Machine-learning estimates, not calculations

surrogate r2SCAN+rVV10 predicts that a tetragonal MnF2(100)/zinc-blende BeTe(110) stack has an ideal work of separation (W_sep) of 0.73 J/m².